This document contains no calculations or measurements, only machine-learned estimates of what each named method would give. Some random noise has been added.

The table lists the estimated r²SCAN work of separation (relaxed separated slabs minus the joined interface, per unit area, with the impurity on its preferred side) for Rh(001)/ScPO4(100) with 5.3e14 atoms/cm² of sulfur between film and substrate (remark: not checked against measurements) as 0.00 J/m2.
When a vacant site bordered by one Be in substitutional positions in diamond-cubic germanium (Fd-3m) with one vanadium atom in an interstitial position attached is treated with estimated HSE06, the neutral-interstitial binding energy is 3.0 eV.
The estimated r²SCAN value of the dopant segregation energy for one carbon atom in an interstitial position at the buried interface of HfO2-covered Ge(100) (remark: an idealized interface; a learned potential made the glass) is about -1.3 eV.
Estimated HSE06 binding energy Eb for neutral defects (positive means attraction) for the nitrogen–antimony complex (NO–SbO) in cubic Sc₂O₃ (Ia3̄): about 0.7 eV.
Applied to CoAl(110)/MgO(001) with magnesium at a coverage of 0.20 ML between film and substrate (remark: not checked against measurements), estimated r²SCAN gives the relaxed work of adhesion as about 0.37 J/m2.
The estimated r²SCAN value of the interfacial segregation energy (energy at the preferred interface site, taking the semiconductor interior as zero) for the TiGe2/SiGe(100) interface with a single nickel interstitial (remark: an idealized interface) is -1.51 eV.
The interfacial segregation energy (energy at the preferred interface site, taking the semiconductor interior as zero) that estimated r²SCAN assigns to an extra sodium atom between lattice sites located at the Ge(111)/ZrSi (FeB type) boundary (remark: an idealized interface) is about -1.5 eV.
With the estimated r2SCAN+rVV10 functional, the work of separation for the Sn(100)/B-terminated ScB2(11-21) interface with 0.67 ML of boron (remark: this method has passed no lab check, and failed one on pairs that react) works out to 1.25 J/m2.
Evaluating the pairing energy for neutral pair from neutral constituents (isolated defects minus complex) for Zr_{i}-Nb_{Ge} in Ge with estimated HSE06 gives 1.5 eV.
Estimated r²SCAN interface segregation energy (referenced to the dopant inside the semiconductor, negative if the best interface site attracts it) for an interstitial cobalt atom in the interfacial region of Er3Si5/Si(110) (remark: an idealized interface): -1.9 eV.
Evaluating the minimum segregation energy (interface minus semiconductor interior, at the most favourable site) for the P_Si substitutional defect at the Hf2Cu/Si(100) interface (remark: an idealized interface) with estimated r²SCAN gives -0.9 eV.
Density functional theory with estimated r2SCAN+rVV10 puts the interfacial work of separation for the Sn(100)/ZrSiO4(101) interface with an amount of fluorine equivalent to 1.10 ML (remark: this method failed a lab check: a work of adhesion's change between two substrates) at about 1.8 J/m2.
